Surrogate-model predictions

The Re-Na pair (Re(Hf)–Na(i)) in monoclinic HfO2 was studied in ML-estimated HSE06 (remark: shallow levels aren't counted), where its E(-2/-1) - E_VBM equals 5.39 eV.
Within ML-HSE06, the F-O pair (F(O)–O(i)) in alpha-Al2O3 [R-3c] (remark: shallow levels aren't counted) is found to have an E(-3/-1) - E_VBM of 8.06 eV.
The As-P pair (As(Ga)–P(N)) in GaN was studied in ML-estimated HSE06 (remark: shallow levels aren't counted), where its E(0/+2) - E_VBM equals 2.35 eV.
Fe on Zr's site next to Ti on Zr's site in monoclinic ZrO2 [P21/c] was studied in ML-HSE06 (remark: shallow levels aren't counted), where its E(+1/+2) - E_VBM equals 0.33 eV.
Within ML-HSE06, the Ti-Cr pair (Ti(C)–Cr(i)) in 4H-SiC [P6_3mc] (remark: shallow levels aren't counted) is found to have an E(-1/0) - E_VBM of 3.06 eV.